Values estimated by a neural network for known or invented materials

* tetragonal SnW2O6 (tin tungsten oxide) (#87): ML-r2SCAN Frohlich constant for electrons 2.68
* orthorhombic Cr5Sb (chromium antimonide) (#65): ML-r2SCAN L* value 74.9
* orthorhombic Rb2S2 (dirubidium disulfide) (#71), at 300 K: ML-r2SCAN+rVV10 cutoff frequency for 50% of the phonon heat transport 30.1 1/cm
* hexagonal Ba3Mo2O9 (barium molybdenum oxide) (#194): ML-r2SCAN total infrared intensity 12088 km/mol